Crystal  Space group  System  Method  Result
tetragonal ordered Ga0.5Al0.5Sb  I-42d, #122  absolute temperature 300 K  ML-r²SCAN+rVV10  median free path (heat carriers) 651 nm
rhombohedral BaCa2Pt7P2  R-3m, #166  -  ML-DFT-r2SCAN  reflectance (633 nm) 59.8 %
TaNi6Zn5  Cmmm  -  ML-DFT-r2SCAN  mean sound speed 2.87 km/s
tetragonal Al14Ni14Ge4B5  P4/mmm, #123  -  ML-DFT-r2SCAN  reflectance (633 nm) 50.4 %